Properties predicted by machine learning for possibly hypothetical materials.

an ML model of a dielectric-dependent hybrid with spin–orbit coupling run on LaScO3/Bi0.5La0.5ScO3 heterojunction, coherently strained to (001)-oriented PbSn0.5Ti0.5O3 (remark: this method failed a lab check) finished: hole barrier from the first layer into the second = -0.79 eV